Surrogate-model predictions for materials that may not exist.

Pnma LaBO3(101) on P-3m1 HfS2(0001); ML-r²SCAN+rVV10 (remark: this method failed a lab check); separation work 0.35 J/m²
orthorhombic Ca3VN3 (010)/cubic SrO (100); ML-r²SCAN+rVV10 (remark: this method failed a lab check); separation work 0.82 J/m²
rhombohedral NaBiO3 (0001)/fcc Sc (100); ML-r²SCAN+rVV10 (remark: this method failed a lab check); separation work 6.09 J/m²
cubic RbBr (100)/tetragonal WSi2 (101); ML-r²SCAN+rVV10 (remark: this method failed a lab check); separation work 0.31 J/m²
CsCl-type HoMg (110)/rhombohedral RbHoO2 (0001); ML-r²SCAN+rVV10 (remark: this method failed a lab check); separation work 0.23 J/m²
cubic CuI (110)/monoclinic XeF4 (10-2); ML-r²SCAN+rVV10 (remark: this method failed a lab check); separation work 0.76 J/m²
Fm-3m Al(100) on I4/mcm CoSn2(110); ML-r²SCAN+rVV10 (remark: this method failed a lab check); separation work 1.87 J/m²
hexagonal Ti (0001)/B2 PrCd (100); ML-r²SCAN+rVV10 (remark: this method failed a lab check); separation work 2.74 J/m²
Fm-3m Cu(111) on F-43m InP(100); ML-r²SCAN+rVV10 (remark: this method failed a lab check); separation work 2.13 J/m²
tetragonal MnIr (112)/tetragonal AgTcO4 (001); ML-r²SCAN+rVV10 (remark: this method failed a lab check); separation work 2.23 J/m²
orthorhombic perovskite BaTiO3 (010)/tetragonal Cu2ZnGeSe4 (001); ML-r²SCAN+rVV10 (remark: this method failed a lab check); separation work 0.64 J/m²
Fd-3m TiW(110) [bcc (110)] on I4/mcm CoSn2(101); ML-r²SCAN+rVV10 (remark: this method failed a lab check); separation work 3.16 J/m²
cubic Ba3SnO (100)/bixbyite Lu2O3 (100); ML-r²SCAN+rVV10 (remark: this method failed a lab check); separation work 1.84 J/m²
F-43m BAs(110) on P42/mnm MgSb2O6(100); ML-r²SCAN+rVV10 (remark: this method failed a lab check); separation work 2.44 J/m²
tetragonal WSi2 (001)/orthorhombic Ru2Si (001), lattice match 2; ML-r²SCAN+rVV10 (remark: this method failed a lab check); separation work 4.34 J/m²
tetragonal TeO2 (101)/hexagonal Li3P (0001), lattice match 4; ML-r²SCAN+rVV10 (remark: this method failed a lab check); separation work 1.30 J/m²